Values estimated by a neural network for materials that may not exist (not simulated directly).

1. Cs$_{3}$N$_{3}$W [Cmcm, orthorhombic]: ML-r2SCAN shifted to the HSE06 gap refractive index n$_{c}$ at 589 nm 2.31